Estimates for ideal, clean interfaces

[surrogate r2SCAN+rVV10] fluorite-type PtIn₂(110) with a ZrSi2-type hafnium digermanide (010) overlayer: ideal work of separation = 2.09 J m-2
[surrogate r2SCAN+rVV10] monoclinic PbTi₃O₇(001) with a trigonal Ni₂In₃(0001) overlayer (remark: this method failed a lab check: work of separation): ideal work of separation = 0.87 J m-2
[surrogate r2SCAN+rVV10] tetragonal TaMoN(001) with an AlB2-type yttrium disilicide (101̄0) overlayer: ideal work of separation = 1.25 J m-2
[surrogate r2SCAN+rVV10] perovskite gadolinium scandate (100) with an orthorhombic ruthenium diantimonide (110) overlayer: ideal work of separation = 0.69 J m-2